These calculated values have been blurred a little, so none is exact

cubic In2O3, Zr on the In sublattice and F at an interstitial site on neighbouring sites / approximate HSE06 / distance of the +1/0 level below the conduction band 1.6 eV
litharge-type SnO, empty Sn lattice site directly beside the Sn vacancy / approximate HSE06 (remark: the host may rearrange around v_Sn–v_Sn(-2); v_Sn–v_Sn(-4) may not be converged) / -2/-4 transition level relative to the CBM (downward) -0.59 eV
rock-salt MgO, vacancy on the Mg sublattice adjacent to Na substituting for Mg / approximate HSE06 / 0/-1 thermodynamic level below the CBM 6.22 eV
wurtzite GaN (space group P63mc), Sn occupying one Ga site in the first coordination shell of the Mn-on-Ga substitution / approximate HSE06 / distance of the +2/+1 level below the conduction band 3.36 eV
sinoite (Si2N2O), first-neighbour pair formed by N on the O sublattice and a vacancy left by a missing O atom / approximate HSE06 / CBM-referenced depth of ε(-1/-2) 0.46 eV
BN (space group F-43m), complex of a C_N substitution and a V_B vacancy / approximate HSE06 (remark: C_N–v_B can rearrange into a lower defect) / transition level below conduction band (0/-1) 3.67 eV